Neural-network predictions for possibly hypothetical materials (not simulated directly)

BiP2S4 (Imma), neutral Bi vacancy by ML-r2SCAN+rVV10 => vacancy-induced change in total magnetic moment 0.049 Bohr magnetons
cubic ScZr6N8 (Fm-3m, cubic), neutral N vacancy (V_N) by ML-r2SCAN meta-GGA => vacancy-induced change in total magnetic moment -0.002 Bohr magnetons
Ti2GaO (P63/mmc), neutral O vacancy by ML-r2SCAN meta-GGA => vacancy-induced change in total magnetic moment 0.007 Bohr magnetons
orthorhombic Mn4AuZnN2 (Amm2, orthorhombic), neutral N vacancy (V_N) by ML-r2SCAN meta-GGA => vacancy-induced change in total magnetic moment 0.319 Bohr magnetons
rhombohedral VPaO3 (R3c, rhombohedral), neutral O vacancy (Vac_O) by ML-r2SCAN meta-GGA => vacancy-induced change in total magnetic moment 0.007 Bohr magnetons
orthorhombic Ta2W3O14 (Pmn21, orthorhombic), neutral O vacancy (V_O) by ML-r2SCAN meta-GGA => vacancy-induced change in total magnetic moment 0.009 Bohr magnetons
LiInSeS (Cc), neutral S vacancy by ML-r2SCAN meta-GGA => vacancy-induced change in total magnetic moment -0.001 Bohr magnetons
Ga2TeS (R3m), neutral Ga vacancy by ML-r2SCAN+rVV10 => vacancy-induced change in total magnetic moment -0.003 Bohr magnetons
Y3Mg2ScSi2Se8 (Pmn21), neutral Sc vacancy by ML-r2SCAN meta-GGA => vacancy-induced change in total magnetic moment 0.001 Bohr magnetons
tetragonal CuHg2AlS4 (I-4, tetragonal), neutral S vacancy (V_S) by ML-r2SCAN meta-GGA => vacancy-induced change in total magnetic moment -0.001 Bohr magnetons
monoclinic U2Mn2C3 (C2/m, monoclinic), neutral C vacancy (V_C) by ML-r2SCAN meta-GGA => vacancy-induced change in total magnetic moment 1.110 Bohr magnetons
trigonal Hg3Mo8Se16 (P-3m1, trigonal), neutral Se vacancy (V_Se) by ML-r2SCAN+rVV10 => vacancy-induced change in total magnetic moment 0.000 Bohr magnetons